Machine-learning estimates, not calculations

[ML-predicted r2SCAN+rVV10] PtTe2(0001) grown on SiC(111)B [F-43m] (remark: this method failed a lab check: work of separation): work of separation W_sep = 0.9 J m-2
[ML-predicted r2SCAN+rVV10] Ag(100) grown on ZrW2(111): work of separation W_sep = 3.1 J m-2
[ML-predicted r2SCAN+rVV10] TaS2(0001) grown on LaOF(100) (remark: this method failed a lab check: work of separation): work of separation W_sep = 0.6 J m-2
[ML-predicted r2SCAN+rVV10] NdCd(110) grown on ZnO(11-20) (remark: this method failed a lab check: work of separation): work of separation W_sep = 2.2 J m-2
[ML-predicted r2SCAN+rVV10] Pnma PtGe(101) on Fm-3m Cu(111): work of separation W_sep = 2.8 J m-2
[ML-predicted r2SCAN+rVV10] Li2Te(111) grown on RbTbS2(10-14): work of separation W_sep = 0.5 J m-2
[ML-predicted r2SCAN+rVV10] InBi(001) grown on NaI(100) (remark: this method failed a lab check: work of separation): work of separation W_sep = 0.2 J m-2
[ML-predicted r2SCAN+rVV10] P2/c ZnWO4(110) on P21/m PbTi3O7(001): work of separation W_sep = 1.3 J m-2
[ML-predicted r2SCAN+rVV10] CuAl2(110) grown on BeO(11-20) (remark: this method failed a lab check: work of separation): work of separation W_sep = 0.7 J m-2
[ML-predicted r2SCAN+rVV10] K2S(110) grown on t-ZrO2(001): work of separation W_sep = 0.6 J m-2
[ML-predicted r2SCAN+rVV10] I4/mcm RbN3(112) on I41/amd HfSiO4(110): work of separation W_sep = 0.6 J m-2
[ML-predicted r2SCAN+rVV10] Os(0001) grown on NaI(100) (remark: this method failed a lab check: work of separation): work of separation W_sep = 0.5 J m-2
[ML-predicted r2SCAN+rVV10] LaGa2(10-11) grown on FeRh(110): work of separation W_sep = 2.7 J m-2
[ML-predicted r2SCAN+rVV10] Be(0001) on top of LaOBr(001) (remark: this method failed a lab check: a work of adhesion's change between two substrates): work of separation W_sep = 0.2 J m-2
[ML-predicted r2SCAN+rVV10] Os(0001) on top of anatase-type TiO2(101) (remark: this method failed a lab check: a work of adhesion's change between two substrates): work of separation W_sep = 1.2 J m-2
[ML-predicted r2SCAN+rVV10] LaZn5(11-21) grown on Mo2C(010): work of separation W_sep = 3.5 J m-2
[ML-predicted r2SCAN+rVV10] Pmn21 Cu2MgSiSe4(010) on Pmn21 Ag3AsS4(010): work of separation W_sep = 0.7 J m-2
[ML-predicted r2SCAN+rVV10] Ti2O(01-11) grown on RbNdSe2(10-11) (remark: this method failed a lab check: work of separation): work of separation W_sep = 0.9 J m-2
[ML-predicted r2SCAN+rVV10] ScGe2(010) grown on NdPt2(100): work of separation W_sep = 3.4 J m-2
[ML-predicted r2SCAN+rVV10] CoGe(110) grown on YZn(110): work of separation W_sep = 3.1 J m-2
[ML-predicted r2SCAN+rVV10] CdO(100) grown on KBr(100): work of separation W_sep = 0.3 J m-2
[ML-predicted r2SCAN+rVV10] Pd2B(101) grown on Na(110): work of separation W_sep = 1.7 J m-2
[ML-predicted r2SCAN+rVV10] P42/mnm IrO2(110) on F-43m SiC(100) (remark: this method failed a lab check: work of separation): work of separation W_sep = 4.3 J m-2
[ML-predicted r2SCAN+rVV10] Ti3SiC2(0001) grown on Er2O2Se(0001) (remark: this method failed a lab check: work of separation): work of separation W_sep = 2.5 J m-2